Neural-network predictions for real and hypothetical materials

[ML-DFT (r2SCAN)] SrCaSn2P4S8O8 (P21/m, monoclinic): effective mass of a hole (m*_h) = 3.11 m0